According to ML-r2SCAN meta-GGA, monoclinic Ca2DyTaO6(0 0 1) surface (space group P21/c, monoclinic) (remark: 4f levels left out) has an ionization energy of 5.2 eV.